# Approximate values from a learned model for materials that may not exist (not first-principles results)

Crystal & Space group & Method & Result \\
\hline
LaCr₆Sn₄ & P6̄m2, hexagonal & ML-r2SCAN & K/μ 1.64 \\
ZrNiN2 & I4/mmm & ML-r2SCAN & maximum Drude plasma frequency 3.05 eV \\
HfCoCuIn & F-43m & ML-r2SCAN & bandwidth of the spin-wave dispersion 139 meV \\
NaY₂Hf & Immm, orthorhombic & ML-r2SCAN & R at the reflectance dip 51.7 % \\